ML-DFT-r2SCAN predicts that monoclinic Ca12 N14 Ti4 Zn1 [C2/c, No. 15] has a second-order elastic constant C13 of 59 GPa.
ML-DFT-r2SCAN gives trigonal Ag4 Br10 Te1 [P31m, No. 157] a second-order elastic constant C13 of 14 GPa.
ML-DFT-r2SCAN predicts that tetragonal Ge2 La1 Ni1 Ti1 [I-4m2, No. 119] has a second-order elastic constant C13 of 73 GPa.
ML-r²SCAN+rVV10 predicts that C12H10Cl2NCrO5 [P-1] has a second-order elastic constant C13 of 11 GPa.
ML-DFT-r2SCAN gives hexagonal Ag1 Ba1 Pb1 [P6_3/mmc, No. 194] a second-order elastic constant C13 of 20 GPa.
ML-DFT-r2SCAN gives monoclinic Bi2 Ca2 N1 Ni2 [C2/m, No. 12] a second-order elastic constant C13 of 38 GPa.
ML-r²SCAN+U predicts that triclinic Co1 Mn1 O8 W2 [P-1, No. 2] has a second-order elastic constant C13 of 88 GPa.
ML-DFT-r2SCAN predicts that monoclinic Ga2 La3 Pd2 Se2 Sn2 [C2/m, No. 12] has a second-order elastic constant C13 of 46 GPa.
ML-DFT-r2SCAN gives triclinic Cr2 Ir1 Mg6 Sn2 [P1, No. 1] a second-order elastic constant C13 of 32 GPa.
ML-DFT-r2SCAN predicts that rhombohedral Bi1 N3 Ru6 Y2 [R32, No. 155] has a second-order elastic constant C13 of 143 GPa.
ML-DFT-r2SCAN gives rhombohedral Cu10 Hf6 Mg35 Zr9 [R-3m, No. 166] a second-order elastic constant C13 of 37 GPa.
ML-DFT-r2SCAN gives Hf2TaCo2 [Immm] a second-order elastic constant C13 of 135 GPa.
ML-DFT-r2SCAN predicts that monoclinic Al2 Au2 Cu5 [C2/m, No. 12] has a second-order elastic constant C13 of 104 GPa.
ML-DFT-r2SCAN gives monoclinic Al4 Co3 Sb4 Sr8 [P2_1, No. 4] a second-order elastic constant C13 of 22 GPa.
ML-DFT-r2SCAN predicts that Y3Mg2In4 [C2/m] has a second-order elastic constant C13 of 26 GPa.
ML-DFT-r2SCAN predicts that orthorhombic In1 Ir1 La2 Ru1 [Imm2, No. 44] has a second-order elastic constant C13 of 77 GPa.